Approximate values: calculated results with some random noise added.

Estimated pairing energy (Zr_Si⁰ + Oᵢ⁻² ⇌ (Zr_Si–Oᵢ)⁻², positive if bound) for the Zr_Si-Oᵢ complex in α-quartz silica (P3₂21, trigonal) (approximate PBE0): about 1.1 eV.
At the approximate r²SCAN level, the pairing energy (B_Ga⁰ + In_Ga⁰ ⇌ (B_Ga–In_Ga)⁰, positive if bound) for the B_Ga-In_Ga complex in hexagonal gallium nitride is about 0.4 eV.
When the Hf_Al-V_O complex in theta-alumina is treated with approximate HSE, the pairing energy (Fermi energy at mid-gap, positive if bound) is about 0.19 eV.
The approximate r²SCAN functional places the pairing energy (Cl_O⁺¹ + In_Ga⁰ ⇌ (Cl_O–In_Ga)⁺¹, positive if bound) for the Cl_O-In_Ga complex in monoclinic gallium oxide at -0.11 eV.
Note that the approximate PBE0 pairing energy (Li_Zn⁻¹ + Na_Zn⁻¹ ⇌ (Li_Zn–Na_Zn)⁻², positive if bound) for Li on Zn's site next to Na on Zn's site in wurtzite ZnO (P63mc) (remark: Li_Zn probably holds its hole too weakly here; a level of Na_Zn may be missing) is about -0.95 eV.
Using approximate r²SCAN, we find that the pairing energy (N_O⁻¹ + Y_Zr⁻¹ ⇌ (N_O–Y_Zr)⁻², positive if bound) for the N_O-Y_Zr complex in m-zirconia is -0.41 eV.
For the P_Si-Ti_Si complex in β-silicon nitride (P6₃/m, hexagonal), the approximate HSE pairing energy (P_Si⁻¹ + Ti_Si⁻¹ ⇌ (P_Si–Ti_Si)⁻², positive if bound) is 0.7 eV.
Next is Mg on Ti's site next to Sc on Ti's site in tetragonal SrTiO3 (I4/mcm) (remark: sensitive to the host's soft mode; the perfect host can distort, which the reference lacks; Mg_Ti–Sc_Ti(-1) has rearranged away from the named sites; the host may rearrange around Mg_Ti–Sc_Ti(-1); the host may rearrange around Mg_Ti(0)), where approximate r²SCAN puts the pairing energy (Mg_Ti⁰ + Sc_Ti⁻¹ ⇌ (Mg_Ti–Sc_Ti)⁻¹, positive if bound) at -0.12 eV.
